Estimated by a model fitted to DFT

Q: What does ML-estimated HSE06 give for a single Mn interstitial paired with the Si_Sn substitutional defect at nearest-neighbour distance in rutile SnO2?
A: The reaction energy gain for Si_Sn(0) + Mn_i(+2) → Si_Sn–Mn_i(+2) is 0.94 eV.